Surrogate-model predictions

cubic hafnium carbide (100) on a tetragonal zirconium silicon sulfide (001) substrate by ML-predicted r2SCAN+rVV10 → work per unit area to separate the interface into two free surfaces 0.8 J m-2
I41/a AgTcO4(001) on I4/mmm Sr2ZnN2(001) by ML-predicted r2SCAN+rVV10 → work per unit area to separate the interface into two free surfaces 1.1 J m-2